Estimated by a model fitted to DFT

crystal, case, functional, association energy for As_C(0) + Cl_C(-2) → As_C–Cl_C(-2) [eV]
diamond, complex of arsenic on the carbon site and chlorine in place of one carbon atom, estimated HSE06, 5.17